{"compound": "YDyO₃", "space_group": "No. 62", "method": "ML-r2SCAN", "electron effective mass [m_e]": 0.98}